Approximate values from a learned model for possibly hypothetical materials:

H in the Ti matrix (T = 600 K) by ML-r2SCAN => free energy of solute segregation to grain boundaries 0.01 eV
C in the Mo matrix (T = 600 K) by ML-r2SCAN => free energy of solute segregation to grain boundaries -2.26 eV